Surrogate-model predictions

silicon, single Re atom replacing Si adjacent to Ge at a site normally held by Si by ML-HSE06 (remark: shallow levels aren't counted) → energy of the +1/0 transition below the conduction band bottom 0.08 eV
beta-Si3N4, Sr substituting for Si beside Mg at a Si site by ML-estimated HSE06 (remark: shallow levels aren't counted) → charge transition level (-2/-3) below the conduction band minimum 2.99 eV
theta-Al2O3, Hf_Al-Zn_Al pair by estimated HSE06 (remark: shallow levels aren't counted) → charge transition level (-1/-2) below the conduction band minimum 0.38 eV
anatase TiO2 (I41/amd), Mn on Ti's site next to a vacancy of Ti by ML-HSE06 (remark: shallow levels aren't counted) → +1/0 level below the conduction band minimum 2.24 eV
2H-MoS2 (P63/mmc), 1NN complex of a single Cu interstitial with Si substituting for Mo by ML-HSE06 (remark: shallow levels aren't counted) → 0/-1 level below the conduction band minimum 1.26 eV
α-quartz SiO2 (P3221), interstitial Li atom directly beside an extra Be atom between lattice sites by ML-estimated HSE06 (remark: shallow levels aren't counted) → +1/-1 transition level relative to the CBM (downward) 0.97 eV
zinc-blende SiGe, As on Si's site next to Bi on Si's site, an ordered alloy by surrogate HSE06 (remark: shallow levels aren't counted) → distance of the +2/0 level below the conduction band 0.35 eV
rhombohedral perovskite LaAlO3, Ge on La's site next to Sn on Al's site by estimated HSE06 (remark: shallow levels aren't counted) → distance of the 0/-2 level below the conduction band 0.54 eV
baddeleyite-type HfO₂, interstitial Ni atom paired with an interstitial vanadium atom by estimated HSE06 (remark: shallow levels aren't counted) → (+3/+2) defect level below the bottom of the conduction band 2.86 eV
monoclinic ZrO2, Ta_Zr-Co_i pair by estimated HSE06 (remark: shallow levels aren't counted) → transition level below conduction band (+4/+3) 4.13 eV
rutile SnO2 (P42/mnm), complex of N replacing an O atom and W in place of one Sn atom by ML-predicted HSE06 (remark: shallow levels aren't counted) → CBM-referenced depth of ε(+5/+2) 2.63 eV
monoclinic Ga2O3, nearest-neighbor pair of Sc replacing a Ga atom and Fe in place of one Ga atom by surrogate HSE06 (remark: shallow levels aren't counted) → depth of the +1/0 level below the CBM 3.46 eV